Machine-learning estimates, not calculations

{"compound": "cubic LaSb (100)/orthorhombic FeSe2 (001) interface", "method": "ML-r2SCAN+rVV10", "remark": "this method failed a lab check: work of separation", "interfacial work of separation [J m-2]": 1.11}
{"compound": "Al(111) on C(111) (diamond structure)", "method": "ML-r2SCAN+rVV10", "remark": "this method failed its lab check", "interfacial work of separation [J m-2]": 0.78}
{"compound": "I4/mcm Nb5Si3(100) on Fd-3m Bi2Ru2O7(100)", "method": "ML-r2SCAN+rVV10", "interfacial work of separation [J m-2]": 3.46}
{"compound": "tetragonal CuAl2 (110)/orthorhombic Ru2Si (100) interface", "method": "ML-r2SCAN+rVV10", "interfacial work of separation [J m-2]": 4.77}
{"compound": "cubic LaRh2 (111)/zircon-type NbBO4 (100) interface", "method": "ML-r2SCAN+rVV10", "remark": "this method failed a lab check: work of separation", "interfacial work of separation [J m-2]": 1.78}
{"compound": "body-centered cubic Na (110)/rhombohedral MoS2 (0001) interface", "method": "ML-r2SCAN+rVV10", "remark": "this method failed a lab check: work of separation", "interfacial work of separation [J m-2]": 0.85}
{"compound": "Ce (001) deposited on La-terminated La2SiO5 (010) (X1 oxyorthosilicate structure)", "method": "ML-r2SCAN+rVV10", "remark": "this method failed a lab check: a work of adhesion's change between two substrates", "interfacial work of separation [J m-2]": 1.45}
{"compound": "Im-3m Ta(110) on F-43m InP(100)", "method": "ML-r2SCAN+rVV10", "remark": "this method failed a lab check: work of separation", "interfacial work of separation [J m-2]": 3.33}